Predictions of a model fitted to DFT for real and hypothetical materials (not calculations).

Calculations on K$_{7}$Mo$_{3}$O$_{13}$ (space group P$\bar{1}$) (at 300 K) with ML-r²SCAN+U yield an isochoric heat capacity per unit volume of 1.79 MJ/(m³ K).

With ML-HSE06, we obtain for CuZnAlTe$_{3}$ (space group Cm) an optical index n of 2.79.